crystal, space group, case, method, remark, result
P2Pt, "Pa-3, No. 205", "C replacing P, growth conditions giving the lowest defect formation energy", ML-r2SCAN with HSE06 band edges, further charges may be stable, E_form (E_F at midgap) 2.38 eV
AlS3Si, "C2/m, No. 12", "B replacing S, growth conditions giving the lowest defect formation energy", ML-r2SCAN with HSE06 band edges, further charges may be stable, E_form (E_F at midgap) 2.51 eV
BaS3Sn, "Pnma, No. 62", "K replacing Ba, growth conditions giving the lowest defect formation energy", ML-r2SCAN+rVV10 with HSE06 band edges, further charges may be stable, E_form (E_F at midgap) 0.39 eV
GeHf3O8, "P-1, No. 2", "native Hf interstitial, growth conditions giving the lowest defect formation energy", ML-r2SCAN with HSE06 band edges, further charges may be stable, E_form (E_F at midgap) 4.89 eV
BaSi2, "Pnma, No. 62", "P replacing Si, growth conditions giving the lowest defect formation energy", ML-r2SCAN with HSE06 band edges, further charges may be stable, E_form (E_F at midgap) 0.52 eV
GeO, "Pca21, No. 29", "Ba replacing Ge, growth conditions giving the lowest defect formation energy", ML-r2SCAN+rVV10 with HSE06 band edges, further charges may be stable, E_form (E_F at midgap) 1.83 eV
Cd7Cr22S40, C2, "Cr vacancy, in the growth that favours it most", ML-r2SCAN with HSE06 band edges, further charges may be stable, E_form (E_F at midgap) 2.09 eV
O4ScTa, "P2/c, No. 13", Mg replacing Sc, "an ML model of the study of a defect (r2SCAN, against HSE06's band edges, with one trapped carrier's self-interaction removed)", further charges may be stable, ΔE_f of the defect at midgap under optimal growth conditions for its formation -0.24 eV